Estimates for ideal, clean interfaces

According to estimated r2SCAN+rVV10, P63/mmc Mg(10-10) on P-3m1 Li2CeN2(0001) (remark: this method failed a lab check: work of separation) has a work of separation of 0.5 J m-2. According to estimated r2SCAN+rVV10, α-Ti₃AlC₂ (0001)/monoclinic Ta₆S (100) has a work of separation of 3.9 J m-2. According to estimated r2SCAN+rVV10, Fddd TiGe2(111) on Fm-3m Ni(111) has a work of separation of 3 J m-2. According to estimated r2SCAN+rVV10, cubic InP (100)/zircon-type CaCrO₄ (101) has a work of separation of 0.9 J m-2. According to estimated r2SCAN+rVV10, Re(0001) on CaWO4(112) (scheelite structure) (remark: this method failed a lab check: a work of adhesion's change between two substrates) has a work of separation of 0.9 J m-2. At the estimated r2SCAN+rVV10 level, cubic TaC (100)/A15 Nb₃Au (110) shows a work of separation of 3.5 J m-2. At the estimated r2SCAN+rVV10 level, hexagonal TaB₂ (101̄2)/rhombohedral Ni₃S₂ (101̄1) shows a work of separation of 2.8 J m-2. According to estimated r2SCAN+rVV10, the quartz-type GeO₂ (0001)–Cu (111) interface (remark: this method failed a lab check: a work of adhesion's change between two substrates) has a work of separation of 0.4 J m-2. At the estimated r2SCAN+rVV10 level, cubic Ni₃Ge (111)/tetragonal Hf₃Te₂ (001) shows a work of separation of 1 J m-2. According to estimated r2SCAN+rVV10, Pm-3m PaIr3(110) on P42/mnm SnO2(100) (remark: this method failed a lab check: work of separation) has a work of separation of 3 J m-2. According to estimated r2SCAN+rVV10, cubic Laves phase LuIr₂ (110)/cubic AlP (110) (remark: this method failed a lab check: work of separation) has a work of separation of 3.2 J m-2. According to estimated r2SCAN+rVV10, B2 YbIn (110)/MgCu2-type ScNi₂ (111) has a work of separation of 2.8 J m-2. According to estimated r2SCAN+rVV10, tetragonal YB₄ (110)/hexagonal Mo₂GaC (0001) has a work of separation of 4.6 J m-2. At the estimated r2SCAN+rVV10 level, Pna21 BeSiN2(010) on F-43m AlP(110) shows a work of separation of 1.5 J m-2. According to estimated r2SCAN+rVV10, Fm-3m ScSe(100) on Fm-3m K2Pt(110) (remark: this method failed a lab check: work of separation) has a work of separation of 0.8 J m-2. According to estimated r2SCAN+rVV10, rhombohedral Zr₃O (112̄3)/tetragonal CuAu (101) has a work of separation of 3.4 J m-2. At the estimated r2SCAN+rVV10 level, face-centered cubic Rh (100)/tetragonal V₃B₂ (110) shows a work of separation of 6.4 J m-2. At the estimated r2SCAN+rVV10 level, C2/m TaTe2(20-1) on Pnma Ni2Si(001) shows a work of separation of 1.2 J m-2. According to estimated r2SCAN+rVV10, orthorhombic BaAu₂P₄ (011)/cubic HgF₂ (111) has a work of separation of 1.9 J m-2. According to estimated r2SCAN+rVV10, monoclinic SrAl₄O₇ (001)/chalcopyrite AgInTe₂ (110) has a work of separation of 1 J m-2. At the estimated r2SCAN+rVV10 level, Pm-3m TiIr3(110) on P42/nmc Nb4O5(100) shows a work of separation of 4.6 J m-2. According to estimated r2SCAN+rVV10, R-3 BiI3(01-12) on R-3m Bi2Te2Se(0001) has a work of separation of 0.2 J m-2. According to estimated r2SCAN+rVV10, hexagonal VP (101̄0)/tetragonal CdGeAs₂ (101) (remark: this method failed a lab check: work of separation) has a work of separation of 1 J m-2. According to estimated r2SCAN+rVV10, hexagonal LaGa₂ (101̄2)/cubic TmAu (111) has a work of separation of 2.3 J m-2.